Machine-learning estimates, not calculations

{"compound": "P42/mnm RuO2(110) on Pm-3m MgPd(100)", "method": "surrogate r²SCAN+rVV10", "work of interfacial separation [J m-2]": 3.58}
{"compound": "P-31c Ti6O(0001) on Cmce Ga(100)", "method": "surrogate r²SCAN+rVV10", "work of interfacial separation [J m-2]": 3.41}